Properties predicted by machine learning for materials that may not exist:

| compound | method | remark | interface separation energy [J/m²] |
|---|---|---|---|
| interface between Zn(0001) and B-ended HfB2(0001) (aluminium diboride type) | ML-r2SCAN+rVV10 | this method failed a lab check | 2.44 |
| interface between Pd(111) and Ti-ended Ti3SiC2(0001) (312 MAX type) | ML-r2SCAN+rVV10 | this method failed a lab check | 5.64 |
| interface between CuPd(110) and LiAlO2(100) (γ-LiAlO2 type) | ML-r2SCAN+rVV10 | this method failed a lab check | 0.68 |
| interface between Au(111) and WSi2(110) (molybdenum disilicide type) | ML-r2SCAN+rVV10 | this method failed a lab check | 2.55 |
| Na(110) on LiCl(001) (rock salt structure) | ML-r2SCAN+rVV10 | this method failed a lab check | 0.19 |
| interface between CuPd(110) and HfSiO4(100) (zircon type) | ML-r2SCAN+rVV10 | this method failed a lab check | 1.01 |
| interface between TiN(001) and Ti-ended Ti5Si3(0001) (Mn5Si3 type) | ML-r2SCAN+rVV10 | this method failed a lab check | 2.02 |
| K(110) on TiO2(110) (rutile structure) | ML-r2SCAN+rVV10 | this method failed a lab check | 1.50 |
| interface between Fe(110) and ReO3(110) (rhenium trioxide type) | ML-r2SCAN+rVV10 | this method failed a lab check | 2.31 |
| Rh(111) on Sr-ended SrVO3(001) (cubic perovskite structure) | ML-r2SCAN+rVV10 | this method failed a lab check | 1.29 |
| interface between Al(111) and CaWO4(001) (scheelite type) | ML-r2SCAN+rVV10 | this method failed a lab check | 0.57 |
| interface between CoAl(110) and Na2O(111) (antifluorite type) | ML-r2SCAN+rVV10 | this method failed a lab check | 0.55 |
| interface between Sr(111) and CaO(001) (rock salt type) | ML-r2SCAN+rVV10 | this method failed a lab check | 0.43 |
| interface between Pd(001) and Al-ended Nb2AlC(0001) (211 MAX type) | ML-r2SCAN+rVV10 | this method failed a lab check | 4.97 |
| interface between CuAu(101) and MoO2(010) (tugarinovite type) | ML-r2SCAN+rVV10 | this method failed a lab check | 0.79 |
| Ag(111) on W2C(111) (ζ-Fe2N structure) | ML-r2SCAN+rVV10 | this method failed a lab check | 2.42 |
| Mo(110) on LiF(110) (rock salt structure) | ML-r2SCAN+rVV10 | this method failed a lab check | 0.69 |
| interface between Al3Sc(111) and GaPO4(01−12) (berlinite type) | ML-r2SCAN+rVV10 | this method failed a lab check | 1.25 |
| interface between Rh(001) and Ti-ended Ti2AlC(0001) (211 MAX type) | ML-r2SCAN+rVV10 | this method failed a lab check | 6.44 |
| Rh(111) on Ta-ended Ta2B(001) (CuAl2 structure) | ML-r2SCAN+rVV10 | this method failed a lab check | 6.14 |
| interface between Rh(111) and Ta-ended TaB2(0001) (aluminium diboride type) | ML-r2SCAN+rVV10 | this method failed a lab check | 6.32 |
| interface between La(111) and TiO2(101) (anatase structure) | ML-r2SCAN+rVV10 | this method failed a lab check | 2.12 |
| interface between Mo(110) and Pt2Si(100) (ThH2 type) | ML-r2SCAN+rVV10 | this method failed a lab check | 4.23 |
| interface between In(101) and PbF2(111) (fluorite type) | ML-r2SCAN+rVV10 | this method failed a lab check | 0.41 |